Machine-learning estimates, not calculations

| Compound | Space group | Case | Theory | Remark | Result |
|---|---|---|---|---|---|
| polar orthorhombic HfO2 | Pca2_1, no. 29 | oxygen–tungsten defect pair (O_i–W_Hf) | surrogate hybrid DFT (HSE06) | - | E_bind (W_Hf (q = +1) + O_i (q = -2) -> (W_Hf–O_i) (q = -1), > 0 is attractive) 0.71 eV |
| monoclinic Ga2O3 | - | chromium–yttrium defect pair (Cr_i–Y_Ga) | ML-hybrid DFT (HSE06) | shallow levels aren't counted | donor level (+/0) above Ev 3.73 eV |